ML estimates for materials that may not exist (not simulated directly).

ML-r2SCAN meta-GGA run on monoclinic Mg6Ti3Ga3Te8N4 (Pm, no. 6) finished: reflectance trough wavelength = 547 nm